Calculated results with some random noise added

Q: What does approximate HSE give for Al on Si's site next to a vacancy of Si in 3C-SiC in F-43m (remark: Al_Si–v_Si(0) can rearrange into a lower defect; Al_Si–v_Si can rearrange into a lower defect; Al_Si(0) may not be converged; v_Si can rearrange into a lower defect)?
A: The binding energy (positive if they attract) (Al_Si(0) + v_Si(0) → Al_Si–v_Si(0)) is 0.74 eV.

Q: What does approximate HSE give for Zr on Y's site next to interstitial O in cubic Y2O3 in Ia-3?
A: The transition level below conduction band (+2/+1) is 4.47 eV.

Q: What does approximate r²SCAN give for nickel-vacancy-assisted migration of nickel-site magnesium in fluorite-type nickel disilicide in No. 225 (remark: In r2SCAN the search met a form with two or more host atoms on other elements' sites, 2.6 eV under the path's top; The r2SCAN search in 96 sites also met a path whose top is at only about 3.5 eV)?
A: The migration barrier (in all three dimensions) is 4.18 eV.

Q: What does approximate HSE give for the hafnium-magnesium pair (Hf_Al–Mg_Al) in theta-alumina?
A: The binding energy (positive if they attract) (Hf_Al(-1) + Mg_Al(-1) → Hf_Al–Mg_Al(-2)) is -0.36 eV.

Q: What does approximate HSE give for Cu on Ga's site next to a vacancy of As in zinc-blende GaAs in F-43m (remark: the host may rearrange around Cu_Ga–v_As(-3); v_As can rearrange into a lower defect)?
A: The binding energy (positive if they attract) (Cu_Ga(-2) + v_As(-1) → Cu_Ga–v_As(-3)) is 0.14 eV.

Q: What does approximate HSE give for the arsenic-hydrogen pair (As_Te–Hᵢ) in cadmium telluride (CdTe) (remark: the host may rearrange around As_Te(+1))?
A: The binding energy (positive if they attract) (Fermi level at the valence band's top) is 0.61 eV.

Task: estimate the approximate r²SCAN result for fluorine hopping between interstitial positions in ordered zinc blende In₀.₅Ga₀.₅As in No. 115 (1- charge state) (remark: The lowest form's or the saddle's largest moves, in the smaller cell and then in HSE06, add up to over 0.8 Å, so HSE06's value is less sure).
Answer: migration barrier (within the (0 0 1) plane) 1 eV

Task: estimate the approximate HSE result for Sn on Si's site next to interstitial H in α-quartz SiO2 in P3221.
Answer: transition level above valence band (+1/0) 4.14 eV

Task: estimate the approximate HSE result for the magnesium-nitrogen pair (Mg_Sc–N_O) in C-type scandium oxide.
Answer: transition level above valence band (0/-1) 1.93 eV

Task: estimate the approximate HSE result for the chlorine-nitrogen pair (Cl_O–N_O) in β-gallium oxide in No. 12.
Answer: binding energy (positive if they attract) (Cl_O(+1) + N_O(0) → Cl_O–N_O(+1)) -0.07 eV

Q: What does approximate HSE give for the silicon-vacancy pair (Si_B–V_B) in h-boron nitride in No. 194?
A: The transition level below conduction band (0/-1) is 2.02 eV.

Q: What does approximate HSE give for the aluminum-nitrogen pair (Al_In–N_O) in c-indium oxide (remark: the host may rearrange around Al_In–N_O(+4))?
A: The binding energy (positive if they attract) (Al_In(0) + N_O(+4) → Al_In–N_O(+4)) is 1.19 eV.